ML estimates.

CuNiLa2B2N2 (No. 115) by ML-r2SCAN meta-GGA → minimum plasma frequency 3.5 eV
Pt4RhSr2Si3 (No. 115) by ML-r2SCAN meta-GGA → minimum plasma frequency 2.4 eV
Cu6Mg2Sb2As3P (No. 38) by ML-r2SCAN meta-GGA → minimum plasma frequency 2.1 eV
Sc3FRh2Ge3 (No. 38) by ML-r2SCAN meta-GGA → minimum plasma frequency 1.6 eV